Machine-learning estimates, not calculations

ML-estimated r2SCAN+rVV10 run on orthorhombic AlO2H(100) on rhombohedral thallium antimony telluride (01-12) finished: work of separation = 0.3 J/m²
ML-estimated r2SCAN+rVV10 run on Pmc21 ScAlN2(110) [wurtzite (10-10)] on R-3c InBO3(10-11) finished: work of separation = 2 J/m²
ML-estimated r2SCAN+rVV10 run on rhombohedral zinc metagermanate (0001) on cubic beryllium sulfide (110) finished: work of separation = 0.5 J/m²
ML-estimated r2SCAN+rVV10 run on cubic sodium chloride (100) on tetragonal RbAgO(110) finished: work of separation = 0.3 J/m²
ML-estimated r2SCAN+rVV10 run on cubic MgPd(100) on cubic NiMnSb(110) finished: work of separation = 2.6 J/m²
ML-estimated r2SCAN+rVV10 run on tin selenide (100) (Pnma) on cubic TbNiSb(110) finished: work of separation = 1 J/m²
ML-estimated r2SCAN+rVV10 run on tetragonal yttrium tetraboride (100) on anti-ThCr2Si2-type Gd2BiO2(101) finished: work of separation = 2.1 J/m²
ML-estimated r2SCAN+rVV10 run on hexagonal hafnium(0001) on hexagonal tantalum diboride (10-12) finished: work of separation = 4.5 J/m²
ML-estimated r2SCAN+rVV10 run on rhombohedral Zr3O(10-11) on cubic iron(110) finished: work of separation = 3.4 J/m²
ML-estimated r2SCAN+rVV10 run on orthorhombic BaAg2(011) on hexagonal thulium(0001) finished: work of separation = 1.6 J/m²
ML-estimated r2SCAN+rVV10 run on platinum(001)/N-ended ε-Fe2N-type ditantalum nitride (0001) interface (remark: this method has passed no lab check, and failed one on pairs that react) finished: work of separation = 2.8 J/m²
ML-estimated r2SCAN+rVV10 run on hexagonal titanium(10-10) on tetragonal Ba2ZrO4(001) (remark: this method failed a lab check: work of separation) finished: work of separation = 1.9 J/m²
ML-estimated r2SCAN+rVV10 run on Fm-3m Ni(111) on I4/mcm CuAl2(110) finished: work of separation = 4.2 J/m²
ML-estimated r2SCAN+rVV10 run on Cmcm BaPd(010) on Fm-3m RbF(100) (remark: this method failed a lab check: work of separation) finished: work of separation = 0.3 J/m²
ML-estimated r2SCAN+rVV10 run on fcc platinum(111) on tetragonal Hf3Te2(001) finished: work of separation = 1.4 J/m²
ML-estimated r2SCAN+rVV10 run on CsCl-type PrCd(111) on MAX-phase Ti2AlN(0001) finished: work of separation = 2.7 J/m²
ML-estimated r2SCAN+rVV10 run on C2/m NiPS3(001) on Cm ScAl3N4(010) [wurtzite (11-20)] finished: work of separation = 0.5 J/m²
ML-estimated r2SCAN+rVV10 run on scandium(0001)/Ta-ended tantalum nitride (10−12) (tungsten carbide type) interface (remark: this method has passed no lab check, and failed one on pairs that react) finished: work of separation = 3.4 J/m²
ML-estimated r2SCAN+rVV10 run on Ta(110) on SrMoO4(001) (scheelite structure) (remark: this method failed a lab check: a work of adhesion's change between two substrates) finished: work of separation = 1.8 J/m²
ML-estimated r2SCAN+rVV10 run on tetragonal Zr3Ge(100) on hexagonal rhenium(10-10) finished: work of separation = 4.3 J/m²
ML-estimated r2SCAN+rVV10 run on hexagonal LaZn5(0001) on rutile iridium oxide (101) finished: work of separation = 3.4 J/m²
ML-estimated r2SCAN+rVV10 run on aluminum(111)/carbon(111) (diamond type) interface (remark: this method failed its lab check) finished: work of separation = 0.8 J/m²
ML-estimated r2SCAN+rVV10 run on tetragonal CoPt(001) on orthorhombic scandium monogermanide (001) finished: work of separation = 3.5 J/m²
ML-estimated r2SCAN+rVV10 run on tetragonal iron platinum (001) on tetragonal Pt3Ge(112) finished: work of separation = 4.5 J/m²